BiMgAuPo3 (P21/m) | ML-r2SCAN+rVV10 | predicted electronic band gap E_g with SOC included 0.00 eV
Na2CaCl4 (I4/mmm) | ML-HSE | predicted electronic band gap E_g with SOC included 6.46 eV
monoclinic Cs₂NaTlO₃ (C2/m, no. 12) | ML-r2SCAN+rVV10 | predicted electronic band gap E_g with SOC included 2.01 eV
Rb3Pb2MoO6 (C2/m) | ML-r2SCAN+U | predicted electronic band gap E_g with SOC included 1.23 eV
monoclinic Na₃Sb₃O₆(AsO₄)₂ (P2₁/c, no. 14) | ML-r²SCAN | predicted electronic band gap E_g with SOC included 2.58 eV
triclinic C₂H₁₀K₄N₂OPbSe₄ (P1̄, no. 2) | ML-r2SCAN+rVV10 | predicted electronic band gap E_g with SOC included 1.54 eV
triclinic BiPClF₇ (P1̄, no. 2) | ML-HSEsol | predicted electronic band gap E_g with SOC included 5.14 eV
hexagonal AuTaIr₆ (P6̄m2, no. 187) | ML-r²SCAN | predicted electronic band gap E_g with SOC included 0.00 eV
orthorhombic CaZr₄SnGe₂N₄ (Pmmm, no. 47) | ML-r²SCAN | predicted electronic band gap E_g with SOC included 0.00 eV
Y2Hf2Se5Te2 (I4/mmm) | ML-r2SCAN+rVV10 | predicted electronic band gap E_g with SOC included 0.35 eV
tetragonal Hf₂ZrZn₃ (P4/mmm, no. 123) | ML-r²SCAN | predicted electronic band gap E_g with SOC included 0.00 eV
orthorhombic CdMgSnO₄ (Pmc2₁, no. 26) | ML-HSE | predicted electronic band gap E_g with SOC included 3.13 eV